Approximate values from a learned model for materials that may not exist (not calculations):

[ML-r²SCAN] FeSe2O5(11-1) in C2/c, monoclinic, from the bulk band edges: valence band maximum below the vacuum level = 4.89 eV
[ML-HSE] Mg2Ti3O8(31-1) in C2/m, monoclinic, from the bulk band edges: valence band maximum below the vacuum level = 8.21 eV
[ML-HSE] Ca2PtSeO6(411) in Pbca, orthorhombic, from the bulk band edges: valence band maximum below the vacuum level = 5.99 eV
[ML-HSE] CrTiTaO6(032) in Pc, monoclinic, from the bulk band edges: valence band maximum below the vacuum level = 8.05 eV
[ML-r2SCAN+rVV10] Fr2SnI6(110) in Fm-3m, cubic, from the bulk band edges: valence band maximum below the vacuum level = 6.17 eV
[ML-r2SCAN+U] LiVSi2O6 in C2/c, (20-1) surface, from the bulk band edges: valence band maximum below the vacuum level = 5.70 eV
[ML-HSE] BeFe3OF7(100) in Cmmm, orthorhombic, from the bulk band edges: valence band maximum below the vacuum level = 6.35 eV
[ML-r²SCAN] PaCu3Pd3PtSe8(121) in P42/m, tetragonal, from the bulk band edges: valence band maximum below the vacuum level = 5.35 eV
[ML-r2SCAN+rVV10] Mg2TeS(11-20) in R3m, rhombohedral, from the bulk band edges: valence band maximum below the vacuum level = 5.59 eV
[ML-r2SCAN+U] ScV15O21F27(01-12) in R3, rhombohedral, from the bulk band edges: valence band maximum below the vacuum level = 7.50 eV
[ML-r²SCAN] BaLaNbO5(100) in P1, triclinic, from the bulk band edges: valence band maximum below the vacuum level = 5.18 eV
[ML-HSE] CsLiOsH6(010) in Cm, monoclinic, from the bulk band edges: valence band maximum below the vacuum level = 4.50 eV
[ML-r²SCAN] Sn6TaOF15(001) in P21212, orthorhombic, from the bulk band edges: valence band maximum below the vacuum level = 6.57 eV
[ML-r²SCAN] RuCaF6(0001) in R-3, rhombohedral, from the bulk band edges: valence band maximum below the vacuum level = 7.12 eV
[ML-HSE] Mg2MnH7 in P42nm, (110) surface, from the bulk band edges: valence band maximum below the vacuum level = 5.69 eV
[ML-r2SCAN+rVV10] FrBi5S8(510) in C2/m, monoclinic, from the bulk band edges: valence band maximum below the vacuum level = 5.15 eV
[ML-r²SCAN] TiO2 in P42/nmc, (101) surface, from the bulk band edges: valence band maximum below the vacuum level = 7.59 eV
[ML-HSE] Cs2LiAsS4(110) in Fddd, orthorhombic, from the bulk band edges: valence band maximum below the vacuum level = 5.49 eV
[ML-HSE] Ba2Sr4N3I3(10-11) in P-3m1, trigonal, from the bulk band edges: valence band maximum below the vacuum level = 3.64 eV
[ML-HSE] Y2TiO5 in Cmc21, (010) surface, from the bulk band edges: valence band maximum below the vacuum level = 8.15 eV
[ML-HSE] La2YTaO7 in Cmcm, (111) surface, from the bulk band edges: valence band maximum below the vacuum level = 6.66 eV
[ML-r²SCAN] Na2CaZnAs2 in Pmc21, (110) surface, from the bulk band edges: valence band maximum below the vacuum level = 2.83 eV
[ML-r2SCAN+U] La2AlMnO6(11-20) in R-3, rhombohedral, from the bulk band edges: valence band maximum below the vacuum level = 5.16 eV
[ML-r2SCAN+rVV10] ScTl3Re3Te2S6 in R-3m, (01-12) surface, from the bulk band edges: valence band maximum below the vacuum level = 4.60 eV
[ML-HSE] Re3As2P3Rh2 in Cc, (010) surface, from the bulk band edges: valence band maximum below the vacuum level = 5.22 eV
[ML-HSE] Cr4H5LiO2(010) in C2/c, monoclinic, from the bulk band edges: valence band maximum below the vacuum level = 4.75 eV
[ML-HSE] LiCu4Ru2H13(101) in P-4, tetragonal, from the bulk band edges: valence band maximum below the vacuum level = 5.78 eV
[ML-HSE] TiS3 in P21/m, (10-1) surface, from the bulk band edges: valence band maximum below the vacuum level = 5.61 eV
[ML-HSE] BaNbO2N in P31, (0001) surface, from the bulk band edges: valence band maximum below the vacuum level = 4.13 eV
[ML-r²SCAN] Sr2Al3InO8 in C2/m, (001) surface, from the bulk band edges: valence band maximum below the vacuum level = 6.33 eV
[ML-r²SCAN] FrCuGaF6(110) in Imma, orthorhombic, from the bulk band edges: valence band maximum below the vacuum level = 6.30 eV
[ML-r2SCAN+U] CaMnO3(10-11) in R-3m, rhombohedral, from the bulk band edges: valence band maximum below the vacuum level = 5.62 eV